Learned estimates of DFT results for real and hypothetical materials (not first-principles results):

## monolayer MoS2 on TaC(100)
ML-r2SCAN+rVV10 results
unrelaxed work of separation: 0.79 J/m²

## interface of PbHfO$_{3}$ with K$_{0.5}$Ag$_{0.5}$Ta$_{0.25}$Nb$_{0.75}$O$_{3}$ grown on SrTiO$_{3}$(001)
an ML model of a dielectric-dependent hybrid+SOC results
remark: this method failed a lab check
hole barrier from the first layer into the second: 0.53 eV

## ErScIn3O9 (Cm)
ML-r2SCAN+U, with HSE06's ε∞ results
static permittivity: 14.0

## Ca2Pt3Se (P-1)
ML-r2SCAN results
predicted band gap: 0.00 eV

## tetragonal Ag$_{2}$BaGeS$_{4}$ (001) deposited on cubic C (100)
ML-r2SCAN+rVV10 results
remark: this method failed a lab check
work of separation: 1.37 J/m²

## YWFe$_{11}$ (Imm2, orthorhombic)
ML-r2SCAN results
plasma frequency: 2.65 eV

## amorphous Al$_{2}$O$_{3}$-P$_{2}$O$_{5}$-In$_{2}$O$_{3}$ (molar ratio 46:30:24)
ML-r2SCAN+rVV10 results
remark: a learned potential made the glass
Young's modulus: 94 GPa

## SrGd$_{2}$Ti$_{4}$Fe$_{5}$O$_{18}$ (Im$\bar{3}$, cubic), Fe–Ti antisite pair, charge: 0
ML-r2SCAN+U results
energy to exchange two nearby atoms: 0.74 eV

## SrSc$_{3}$As$_{3}$ (P2$_{1}$/m, monoclinic), Sr–Sc antisite pair, charge: 0
ML-r2SCAN results
energy to exchange two nearby atoms: 1.54 eV

## TaAl3 on GaP(001)
ML-r2SCAN results
interface energy: 1.09 J/m²

## Ba$_{7}$Zr(BO$_{3}$)$_{6}$ (R$\bar{3}$, rhombohedral)
ML-r2SCAN results
mean linear thermal expansion at 300 K: 11.6 ppm/K

## F-43m Li2AgSb(110) on Immm CsS(011)
ML-r2SCAN+rVV10 with HSE06 band edges results
valence offset (film less substrate): 2.18 eV